Ba2KO5Pa in Immm by ML-r2SCAN shifted to the HSE06 gap → refractive index at long wavelengths 1.85
C7H13GaCl3NTi in P21 by ML-r2SCAN+rVV10 shifted to the HSE06 gap → refractive index at long wavelengths 1.77
F11LaZr2 in Ibam by ML-r2SCAN shifted to the HSE06 gap → refractive index at long wavelengths 1.498
BiMnO6V in Pmn2_1 by ML-r2SCAN+U shifted to the HSE06 gap → refractive index at long wavelengths 2.67